A fitted model's guesses for real and hypothetical materials

formula; symmetry; case; method; E_form [eV]
RuSi3B4C3; P3m1; neutral vacancy on the boron sublattice, B-rich chemical potentials; ML-r²SCAN; 2.60
SnInSiN3; P2_1; neutral vacancy on the nitrogen sublattice, N-rich chemical potentials; ML-r²SCAN; 2.61
Ga4Ni4Sr3; I-43m; neutral vacancy on the gallium sublattice, Ga-rich chemical potentials; ML-r²SCAN; 2.32
Ba2Ti3O8; Cc; neutral Ba vacancy, Ba-rich; ML-r²SCAN; 9.37
ZrAl2BaO6; Pm; neutral vacancy on the aluminum sublattice, Al-rich chemical potentials; ML-r²SCAN; 11.57
Na3SbS2; Pmn2_1; neutral vacancy on the sulfur sublattice, S-rich chemical potentials; ML-r2SCAN+rVV10; 2.69
PdS2 (palladium disulfide); C2/c; neutral vacancy on the sulfur sublattice, S-rich chemical potentials; ML-r²SCAN; 1.96
OsNdGeSi2; I4mm; neutral vacancy on the neodymium sublattice, Nd-rich chemical potentials; ML-r²SCAN; 4.92